formula & symmetry & theory & shear modulus G [GPa] \\
\hline
BaSr3Ga2Ge2 & P21/m & ML-r2SCAN & 23.7 \\